A fitted model's guesses for known or invented materials (not first-principles results):

Crystal  Space group  Case  Method  Remark  Result
barium dititanate  C2  at T = 300 K  ML-DFT-r2SCAN  -  monoisotopic lattice thermal conductivity 2.87 W m-1 K-1
(100)-oriented HgPuO$_4$ surface  P2$_1$/c  from the bulk band edges  ML-DFT-HSE06  -  IP 7.33 eV
non-crystalline aluminum silicon yttrium oxide (Si/(Al+Si+Y) = 0.29, Y/(Al+Si+Y) = 0.14)  -  -  an ML model of a learned potential  -  mass density 3.06 g cm⁻³
Tl2Zn2UTe4  C2/m  -  ML-r2SCAN+rVV10  -  average electron effective mass 1.79 m_0
YInO3/AgNbO3 on LSAT(001)  -  -  an ML model of a dielectric-dependent hybrid+SOC  this method failed a lab check  band offset CBM(AgNbO$_3$) − CBM(YInO$_3$) -2.21 eV
TlCoF$_3$  Cmmm  -  ML-DFT-HSE06  -  optical dielectric constant 3.12
amorphous Ge89Sr11 oxide  -  -  ML-r2SCAN+rVV10  a learned potential made the glass  Young's modulus 53 GPa
non-crystalline silicon scandium yttrium oxide (Sc/(Si+Sc+Y) = 0.35, Y/(Si+Sc+Y) = 0.04)  -  -  ML-DFT-r2SCAN  a learned potential made the glass  formation energy per atom (ΔE$_f$) -3.19 eV atom⁻¹
hexagonal NaSc11Bi2S8  P6_3/mmc  -  ML-r2SCAN+rVV10  -  formation energy per atom -1.73 eV atom⁻¹
Y0.5Bi0.5ScO3/K0.5Na0.5Ta0.75Nb0.25O3 on KTaO3(001)  -  -  an ML model of a dielectric-dependent hybrid+SOC  this method failed a lab check  band offset CBM(K$_{0.5}$Na$_{0.5}$Ta$_{0.75}$Nb$_{0.25}$O$_3$) − CBM(Y$_{0.5}$Bi$_{0.5}$ScO$_3$) -1.52 eV
V3Si on ZnO(000-1)  -  -  ML-r2SCAN with HSE06 band edges  this method failed a lab check  Φ$_{Bn}$ 0.16 eV
Cu$_3$Au(111)/1L-GaSe junction  -  -  ML-r2SCAN+rVV10  -  unrelaxed work of adhesion 0.56 J m⁻²
(11$\bar{2}$0)-oriented Bi$_2$Mg$_6$O$_9$ surface  P$\bar{3}$  from the bulk band edges  ML-DFT-r2SCAN  -  IP 5.23 eV
Sr(111) deposited on NiGe(210)  -  -  ML-r2SCAN+rVV10  this method failed a lab check  ideal work of separation (W$_{sep}$) 2.11 J m⁻²
B$_2$NF$_3$  R$\bar{3}$m  -  ML-DFT-r2SCAN  -  formation energy per atom -2.45 eV atom⁻¹
LiSrYS3  Pnma  -  ML-DFT-HSE06  -  optical dielectric constant 4.84